Machine-learning estimates, not calculations

surrogate r2SCAN+rVV10 gives RbTbSe2 (10-11) covered by NdS (100) (remark: this method failed a lab check: work of separation) a work of separation of 0.58 J/m².